crystal; symmetry; case; method; remark; result
BeMoO4; P-43m, No. 215; Mn dopant on a Mo site (Mn_{Mo}); ML-r2SCAN with HSE06 band edges; further charges may be stable; transition level above valence band (+1/0) 1.68 eV
AlSb(100) [F-43m]/SnO2(100) [P42/mnm] heterointerface; -; -; ML-r2SCAN+rVV10 with HSE06 band edges; -; valence offset (film less substrate) 3.31 eV
SrCuFeNbO6; C2/c; (010) surface; ML-r²SCAN; -; surface energy 1.04 J/m²
AgBi5S8; F-43m; -; ML-HSE; -; electronic permittivity 8.8
Mg/O-terminated diamond(001) contact; -; -; ML-r²SCAN; -; interface energy -5.46 J/m²
YCrF6; R-3, No. 148; -; ML-r²SCAN; -; static dielectric constant 5.80
K(110)/Si-terminated FeSi-structured CoSi(111) interface; -; -; ML-r2SCAN+rVV10; this method failed a lab check; work of separation 1.38 J/m²
ScMoF6; Fm-3m; -; ML-HSE; -; electronic permittivity 2.19
Al0.5Ga0.5N/In0.125Al0.875N on Al0.1875Ga0.8125N(0001); -; -; ML-HSE06+SOC; this method failed a lab check; electron barrier from the first layer into the second 0.02 eV
(110) Li7AlV2O10 surface; P-1, No. 2; -; ML-r²SCAN; -; ionization energy 5.92 eV
amorphous SiO2–HfO2 dielectric stack incorporating a layer of Sc–Tm–O with cation fractions of 50% Sc and 50% Tm; -; -; ML-r²SCAN; "a learned potential made the glass; this method failed a lab check; the HfO2 is largely crystalline"; threshold shift -0.184 V
Na2HfS3; P-3m1; -; ML-G0W0 with spin-orbit coupling; -; predicted band gap 3.33 eV
BaCu2O2; I41/amd, No. 141; -; ML-r²SCAN; -; mean linear thermal expansion at 300 K 10.6 ppm/K
bilayer Nb3Se2; -; -; ML-r2SCAN+rVV10; this method failed a lab check; work of separation 0.483 J/m²
Pt2P; I4/mmm; Pt migration by the interstitial mechanism, path: the easiest; ML-r2SCAN on a learned potential's paths; -; migration barrier 0.78 eV
ZnGe2; Pnnm, No. 58; neutral Ge monovacancy (V_{Ge}), Ge-rich; ML-r²SCAN; -; formation energy 1.05 eV
amorphous Hf24.9B6.6Ge2.1La1O65.4; -; -; ML-r2SCAN+rVV10; a learned potential made the glass; Young's modulus 126 GPa
a-HfO2 with a crystalline Ru3Zr overlayer; -; -; ML-r²SCAN; a learned potential made the glass; unrelaxed work of separation 3.27 J/m²
Sr24Y7N23; P4mm, No. 99; neutral N monovacancy (V_{N}), N-rich; ML-r²SCAN; -; formation energy 0.67 eV
ZnFeS2; Pna21, No. 33; Ga dopant on a Fe site (Ga_{Fe}); ML-DD-RSH-CAM; further charges may be stable; transition level above valence band (+1/0) 1.90 eV
Ra4Ti3O10; Fmm2; interstitial S; an ML model of the study of a defect (r2SCAN, against HSE06's band edges); further charges may be stable; defect's formation energy in mid-gap, under the growth that favours it 3.86 eV
RbSb2(PO4)(SO4)2; P-1, No. 2; -; ML-r²SCAN; -; static dielectric constant 13.3
AgLi3GaSbO6; C2, No. 5; -; ML-r2SCAN+U; -; hole mass 2.29 m_e
SmMgAsO; R-3m, No. 166; -; ML-HSEsol; -; formation energy -2.19 eV per atom
TiNbMnRh; P4mm, No. 99; -; ML-r2SCAN, quasi-harmonic to first order; -; mean linear thermal expansion at 300 K by r2SCAN 8.3 10⁻⁶/K
Pt(100) [Fm-3m]/ZnSiP2(001) [I-42d] stack; -; -; ML-r2SCAN+rVV10; this method failed a lab check; work of separation 3.86 J/m²
La2MgZnTe5; Cmc21, No. 36; Zr dopant on a La site (Zr_{La}), in the growth that favours it most; ML-r2SCAN+rVV10 with HSE06 band edges; further charges may be stable; formation energy with Fermi level in mid gap 1.16 eV
Cu4GeS2F4; P4/mnc, No. 128; -; ML-r2SCAN+rVV10; -; formation energy -1.19 eV per atom
RaB3N4H; P-1, No. 2; -; ML-HSE; -; predicted band gap 3.66 eV
CsDyO2; R-3m; Cr on Dy's site; ML-r2SCAN with HSE06 band edges; "further charges may be stable; 4f levels left out"; transition level above valence band (0/-1) 3.81 eV
GeSe monolayer contacted by Rh(110); -; -; ML-r2SCAN+rVV10; -; unrelaxed work of separation 4.48 J/m²
amorphous Si–Y–Ti–O–N (27.1 at.% Si, 11.39 at.% Y, 0.79 at.% Ti, 36.43 at.% O and 24.29 at.% N); -; -; ML-r²SCAN; a learned potential made the glass; formation energy -2.38 eV/atom